Machine-learning estimates, not calculations

- monoclinic HfO2 (P21/c), Nb_Hf-Cu_i complex: ML-predicted HSE06 binding energy of the pair in charge state +3 -0.32 eV
- InP (F-43m), vacancy-assisted Mo on In sites (with V_In) in charge state -2, zinc-blende: ML-HSE06 activation energy for migration 2.01 eV